Estimates, from a fitted model

compound | ML-estimated band gap [eV]
Cs2CaRu2MoO8 1.04
Rb2P4Pd3O14 (space group Cmc21) 2.36
KNi3Sn2O6 2.09
RbGaSe2 2.71
BaGeH6 2.83
Zn0.7Be0.3P2 1.99
Ti2NiO5 2.35
InGeAsSe 0.81
Sr2ZnO2Cu2Te2 1.98
Li0.17Zn0.8Ge1.2Ga0.83N3 3.18
CaSbGeN 1.06
B0.03Bi11.97GeO20 3.21
YbLa2ClO4 3.38
BiAgOTe 0.54
Li2CaNb2O7 3.63
Lu0.2Tb0.8VO4 3.56